a-Y0.85Zn0.15O1.43 | ML-r²SCAN+rVV10 (remark: a learned potential made the glass) | energy of formation ΔE_f -3.5 eV/atom
amorphous Bi82Ta9Zr9 oxide | ML-r²SCAN+rVV10 (remark: a learned potential made the glass) | energy of formation ΔE_f -1.8 eV/atom
amorphous strontium aluminum hafnium oxynitride (Sr0.62Al0.24Hf0.14O0.528N0.488) | ML-r²SCAN+rVV10 (remark: a learned potential made the glass) | energy of formation ΔE_f -2.2 eV/atom
amorphous Fe0.47B0.31Sc0.11Ga0.11 alloy | ML-r2SCAN (remark: a learned potential made the glass) | energy of formation ΔE_f -0.1 eV/atom
a-Hf0.7Y0.2Nb0.1O1.95 | ML-r²SCAN+rVV10 (remark: a learned potential made the glass) | energy of formation ΔE_f -3.7 eV/atom
a-Ge0.41Se0.4As0.19 | ML-r²SCAN+rVV10 (remark: a learned potential made the glass) | energy of formation ΔE_f -0.1 eV/atom
amorphous Fe0.79B0.14Nb0.05Ta0.02 alloy | ML-r2SCAN (remark: a learned potential made the glass) | energy of formation ΔE_f 0.1 eV/atom
amorphous Ta72Ge28 oxide | ML-r²SCAN+rVV10 (remark: a learned potential made the glass) | energy of formation ΔE_f -2.7 eV/atom
amorphous Si54La35Ta11 oxynitride with 25% N | ML-r²SCAN+rVV10 (remark: a learned potential made the glass) | energy of formation ΔE_f -2.8 eV/atom
a-Te0.59As0.26Ge0.15 | ML-r²SCAN+rVV10 (remark: a learned potential made the glass) | energy of formation ΔE_f 0.1 eV/atom
amorphous Ge42S35Te23 | ML-r²SCAN+rVV10 (remark: a learned potential made the glass) | energy of formation ΔE_f -0.1 eV/atom
a-Si0.72K0.28O1.58 | ML-r²SCAN+rVV10 (remark: a learned potential made the glass) | energy of formation ΔE_f -2.9 eV/atom
amorphous ZnO–Li2O (87.6 mol% ZnO, 12.4 mol% Li2O) | ML-r²SCAN+rVV10 (remark: a learned potential made the glass) | energy of formation ΔE_f -1.6 eV/atom
a-La0.52Zn0.27Ti0.13Nb0.08O1.51 | ML-r²SCAN+rVV10 (remark: a learned potential made the glass) | energy of formation ΔE_f -3.2 eV/atom
a-Si-C (14 at.% C, balance Si, 2.225 g/cm3) | ML-r²SCAN+rVV10 (remark: a learned potential made the glass) | energy of formation ΔE_f 0.3 eV/atom
amorphous Zr66Sr26Hf8 oxide | ML-r²SCAN+rVV10 (remark: a learned potential made the glass) | energy of formation ΔE_f -3.6 eV/atom